Estimated by a model fitted to DFT

According to estimated r2SCAN+rVV10, KCl(110) (Fm-3m) deposited on OsAl2(001) (I4/mmm) has a W_sep of 0.5 J/m2. At the estimated r2SCAN+rVV10 level, Hf3AlN(021) (Cmcm) deposited on ThRh3(100) (Pm-3m) shows a W_sep of 5.9 J/m2. According to estimated r2SCAN+rVV10, Pm-3m MgAg(110) on I41/amd YSi2(103) has a W_sep of 1.6 J/m2. According to estimated r2SCAN+rVV10, CaPdF6(01-12) (R-3) deposited on YScO3(001) (Pnma) has a W_sep of 1.5 J/m2. According to estimated r2SCAN+rVV10, K(110) (Im-3m) deposited on CaZnF4(101) (I4_1/a) (remark: this method failed a lab check: work of separation) has a W_sep of 0.8 J/m2. According to estimated r2SCAN+rVV10, V2AlC(0001) (P6_3/mmc) deposited on LaRh(111) (Cmcm) has a W_sep of 3.2 J/m2. According to estimated r2SCAN+rVV10, GdSb(100) (Fm-3m) deposited on CaSc2O4(001) (Pnma) (remark: this method failed a lab check: work of separation) has a W_sep of 1.3 J/m2. According to estimated r2SCAN+rVV10, Fm-3m Pt(110) on R-3m PdCoO2(01-15) has a W_sep of 3 J/m2. At the estimated r2SCAN+rVV10 level, Cr3C2(101) (Pnma) deposited on MoS2(0001) (P6_3/mmc) (remark: this method failed a lab check: work of separation) shows a W_sep of 1.1 J/m2. At the estimated r2SCAN+rVV10 level, LaCd(111) (Pm-3m) deposited on Ru(10-11) (P6_3/mmc) shows a W_sep of 3.4 J/m2. At the estimated r2SCAN+rVV10 level, SrPd2(110) (Fd-3m) deposited on HoTl(100) (Pm-3m) shows a W_sep of 3.1 J/m2. According to estimated r2SCAN+rVV10, Au(111) (Fm-3m) deposited on HfRu(111) (Pm-3m) has a W_sep of 3.5 J/m2. According to estimated r2SCAN+rVV10, P6/mmm ThNi2(10-11) on Pm-3m Ti3AlC(111) has a W_sep of 3.8 J/m2. At the estimated r2SCAN+rVV10 level, Pm-3m HfIr3(111) on Pm-3m LaMg(111) shows a W_sep of 3.8 J/m2. At the estimated r2SCAN+rVV10 level, P21/m MoTe2(001) on P4/mmm TiAl(001) shows a W_sep of 2.1 J/m2. According to estimated r2SCAN+rVV10, CoSi(110) (P2_13) deposited on Zr5Te4(100) (I4/m) has a W_sep of 1.5 J/m2. At the estimated r2SCAN+rVV10 level, Ni(110) (Fm-3m) deposited on Pd3Sn(111) (Pm-3m) shows a W_sep of 3.5 J/m2. At the estimated r2SCAN+rVV10 level, Sr3Sn2O7(100) (Cmcm) deposited on Ba2ZnO3(001) (C2/c) shows a W_sep of 0.8 J/m2. According to estimated r2SCAN+rVV10, Ba2In2O5(100) (Ima2) deposited on BaZrO3(100) (Pm-3m) has a W_sep of 1.9 J/m2. At the estimated r2SCAN+rVV10 level, Rh(111) (Fm-3m) deposited on CdS(110) (F-43m) (remark: this method failed a lab check: work of separation) shows a W_sep of 1.9 J/m2. At the estimated r2SCAN+rVV10 level, Pmn21 TaIrTe4(001) on P6/mmm LaCu2(10-10) shows a W_sep of 1.3 J/m2. According to estimated r2SCAN+rVV10, Fm-3m Pd(100) on Fm-3m La(111) has a W_sep of 4.3 J/m2. According to estimated r2SCAN+rVV10, PtSi(100) (Pnma) deposited on CuAl(001) (C2/m) has a W_sep of 2.9 J/m2. At the estimated r2SCAN+rVV10 level, P21/m ZrTe3(001) on P6/mmm ScB2(11-20) shows a W_sep of 1.2 J/m2.